# Approximate values from a learned model for possibly hypothetical materials (not simulated directly)

Calculations on Ta2Si in contact with BAs(001) with ML-r²SCAN yield an interface energy per unit area of 1.62 J m-2.